(1 0 -1) monoclinic Pb5Ho10S12O8 surface [P2_1] by ML-r²SCAN+rVV10 (remark: 4f levels left out) => ionization potential 4.93 eV